Estimated by a model fitted to DFT

Calculations on Re(0001) on ZrO2(001) (baddeleyite structure) with ML-estimated r2SCAN+rVV10 (remark: this method failed a lab check: a work of adhesion's change between two substrates) yield a work of interfacial separation per unit area of 1.68 J/m^2. Calculations on Au(100) [Fm$\bar{3}$m] deposited on ZrIr$_{3}$(100) [Pm$\bar{3}$m] with ML-estimated r2SCAN+rVV10 yield an interface separation energy of 3.88 J/m^2. With ML-estimated r2SCAN+rVV10, we obtain for HfSiS(001) [P4/nmm] deposited on CsCuO(010) [Cmcm] (remark: this method failed a lab check: work of separation) an interface separation energy of 0.32 J/m^2. Calculations on YTaO$_{4}$(001) [P2/c] deposited on HfZrO$_{4}$(001) [P$\bar{1}$] [baddeleyite (001)] with ML-estimated r2SCAN+rVV10 yield an interface separation energy of 2.99 J/m^2. Calculations on an Al(111) coating on PdSi(011) with ML-estimated r2SCAN+rVV10 (remark: this method has passed no lab check, and failed one on pairs that react) yield a work of interfacial separation per unit area of 2.12 J/m^2. Calculations on Mo$_{3}$Si(111) [Pm$\bar{3}$n] deposited on Nb(110) [Im$\bar{3}$m] with ML-estimated r2SCAN+rVV10 yield an interface separation energy of 4.58 J/m^2. Calculations on Zr$_{5}$Te$_{4}$(100) [I4/m] deposited on Ti(10$\bar{1}$1) [P6$_{3}$/mmc] with ML-estimated r2SCAN+rVV10 yield an interface separation energy of 1.85 J/m^2. With ML-estimated r2SCAN+rVV10, we obtain for YH$_{2}$(111) [Fm$\bar{3}$m] deposited on Ag$_{3}$PS$_{4}$(010) [Pmn2$_{1}$] (remark: this method failed a lab check: work of separation) an interface separation energy of 1.72 J/m^2. With ML-estimated r2SCAN+rVV10, we obtain for Mo$_{5}$Si$_{3}$(110) [I4/mcm] deposited on TaSi$_{2}$(0001) [P6$_{4}$22] an interface separation energy of 4.37 J/m^2. Calculations on Fm-3m NdS(100) on P4/nmm ZrSiSe(001) with ML-estimated r2SCAN+rVV10 yield an interface separation energy of 0.74 J/m^2. Calculations on Fm-3m TiN(100) on R-3m Ti5Al2C3(0001) with ML-estimated r2SCAN+rVV10 yield an interface separation energy of 2.99 J/m^2. With ML-estimated r2SCAN+rVV10, we obtain for Fd-3m NdPt2(110) on P63/mmc AlTi4N3(0001) an interface separation energy of 4.27 J/m^2. With ML-estimated r2SCAN+rVV10, we obtain for AuZn(100) [Pm$\bar{3}$m] deposited on Nb(111) [Im$\bar{3}$m] an interface separation energy of 3.71 J/m^2. With ML-estimated r2SCAN+rVV10, we obtain for Fd-3m LaMg2(111) on R-3m Y2C(10-14) an interface separation energy of 1.5 J/m^2. Calculations on Y$_{2}$C(0001) [R$\bar{3}$m] deposited on Lu(10$\bar{1}$1) [P6$_{3}$/mmc] with ML-estimated r2SCAN+rVV10 yield an interface separation energy of 2.09 J/m^2. Calculations on NbO(100) [Pm$\bar{3}$m] deposited on NdOBr(001) [P4/nmm] with ML-estimated r2SCAN+rVV10 (remark: this method failed a lab check: work of separation) yield an interface separation energy of 0.74 J/m^2. With ML-estimated r2SCAN+rVV10, we obtain for Fm-3m Cu(100) on R-3m RbTbSe2(0001) (remark: this method failed a lab check: work of separation) an interface separation energy of 0.43 J/m^2. Calculations on KNdTe$_{2}$(10$\bar{1}$1) [R$\bar{3}$m] deposited on BN(0001) [P6$_{3}$/mmc] with ML-estimated r2SCAN+rVV10 yield an interface separation energy of 0.22 J/m^2. With ML-estimated r2SCAN+rVV10, we obtain for P4/nmm TaMoN(001) on P4/mbm YB4(001) an interface separation energy of 2.3 J/m^2. Calculations on ZnGeN$_{2}$(100) [Pna2$_{1}$] deposited on SnSe$_{2}$(0001) [P$\bar{3}$m1] with ML-estimated r2SCAN+rVV10 yield an interface separation energy of 0.57 J/m^2. With ML-estimated r2SCAN+rVV10, we obtain for NiSb(10$\bar{1}$1) [P6$_{3}$/mmc] deposited on RbHoSe$_{2}$(0001) [R$\bar{3}$m] (remark: this method failed a lab check: work of separation) an interface separation energy of 0.37 J/m^2. With ML-estimated r2SCAN+rVV10, we obtain for P42/mnm V8N(100) on P6/mmm TaB2(10-11) an interface separation energy of 5.71 J/m^2. Calculations on Co$_{2}$Si(001) [Pnma] deposited on Cu$_{2}$SnTe$_{3}$(101) [Imm2] with ML-estimated r2SCAN+rVV10 yield an interface separation energy of 2.13 J/m^2. Calculations on P6/mmm LaZn5(10-10) on Fm-3m Al(110) with ML-estimated r2SCAN+rVV10 yield an interface separation energy of 2.86 J/m^2. With ML-estimated r2SCAN+rVV10, we obtain for Im-3m Fe(110) on P-3m1 Ag2F(01-11) an interface separation energy of 2.44 J/m^2. Calculations on CoSi$_{2}$(110) [Fm$\bar{3}$m] deposited on Ge$_{2}$ON$_{2}$(100) [Cmc2$_{1}$] with ML-estimated r2SCAN+rVV10 (remark: this method failed a lab check: work of separation) yield an interface separation energy of 3.01 J/m^2. With ML-estimated r2SCAN+rVV10, we obtain for RbLuSe$_{2}$(0001) [R$\bar{3}$m] deposited on MgTe(11$\bar{2}$0) [P6$_{3}$mc] an interface separation energy of 0.23 J/m^2. Calculations on NbGa$_{3}$(101) [I4/mmm] deposited on Ta$_{5}$N$_{6}$(10$\bar{1}$0) [P6$_{3}$/mcm] with ML-estimated r2SCAN+rVV10 yield an interface separation energy of 3.36 J/m^2. Calculations on P4/mmm CoPt(100) on Pnma ThS2(011) with ML-estimated r2SCAN+rVV10 (remark: this method failed a lab check: work of separation) yield an interface separation energy of 2.08 J/m^2. Calculations on Pm-3m AuZn(100) on P-3m1 ZrS2(0001) with ML-estimated r2SCAN+rVV10 (remark: this method failed a lab check: work of separation) yield an interface separation energy of 1.11 J/m^2. Calculations on Nb(100) [Im$\bar{3}$m] deposited on TiAl$_{3}$(112) [I4/mmm] with ML-estimated r2SCAN+rVV10 yield an interface separation energy of 3.35 J/m^2. With ML-estimated r2SCAN+rVV10, we obtain for Ti$_{5}$Si$_{3}$(0001) [P6$_{3}$/mcm] deposited on LuS(100) [Fm$\bar{3}$m] an interface separation energy of 2.02 J/m^2.